Predictions of a model fitted to DFT for materials that may not exist (not simulated directly):

With ML-RPBE, we obtain for the (0001) surface of Sc3Fe8Al (R3m) a DFT-RPBE adsorption energy E_ads of H of -0.60 eV. With ML-RPBE, we obtain for the (0001) surface plane of Au1 S2 Y1 (P3121, trigonal) a RPBE adsorption energy of CO of -0.48 eV.